Q: What does ML-r2SCAN+D3 give for a-Ge–Sb–Se–S (5 at.% Ge, 14 at.% Sb, 64 at.% Se and 17 at.% S) (remark: a learned potential made the glass)?
A: The formation energy is -0.03 eV/atom.

Q: What does ML-r²SCAN give for amorphous Y53Si26La21 oxynitride with 34% N (remark: a learned potential made the glass)?
A: The formation energy is -2.80 eV/atom.

Task: estimate the ML-r2SCAN+D3 result for amorphous Ge25Te39Se36 (remark: a learned potential made the glass).
Answer: formation energy -0.05 eV/atom

Task: estimate the ML-r²SCAN result for a-MgGaHfOx (Mg:Ga:Hf = 59:22:19) (remark: a learned potential made the glass).
Answer: formation energy -2.78 eV/atom

Q: What does ML-r²SCAN give for a-Si-Ta-Ti-O-N (cation ratio Si:Ta:Ti = 70:21:9, N/(N+O) = 0.37) (remark: a learned potential made the glass)?
A: The formation energy is -2.14 eV/atom.

Task: estimate the ML-r²SCAN result for amorphous Mg69Al19Si12 oxide (remark: a learned potential made the glass).
Answer: formation energy -2.90 eV/atom

Q: What does ML-r2SCAN+D3 give for a-As–Sb–Se–S (43 at.% As, 8 at.% Sb, 27 at.% Se and 22 at.% S) (remark: a learned potential made the glass)?
A: The formation energy is -0.04 eV/atom.

Q: What does ML-r²SCAN give for a-SiAlTaOx (Si:Al:Ta = 58:35:7) (remark: a learned potential made the glass)?
A: The formation energy is -2.96 eV/atom.